Surrogate-model predictions for materials that may not exist (not calculations):

AlZnSnMo7Ru2 (space group Cmmm)
functional: ML-r2SCAN
enthalpy of formation: -0.1 eV per atom

Al2GeSe (space group #122), temperature: 300
functional: ML-r2SCAN
κL (avg., isotopically pure, 300 K, r2SCAN-BTE): 25 W/m·K

CaTh2Os3Ge9 (space group Fmm2), neutral Th vacancy, Th-rich
functional: ML-r2SCAN
energy of formation: 4.6 eV

TaN(10-10) [P-6m2] contact on rhombohedral YOF(0001), coincidence cell 2
functional: ML-r²SCAN+rVV10 with HSE06 band edges
remark: this method failed a lab check
n-type Schottky barrier: 3.9 eV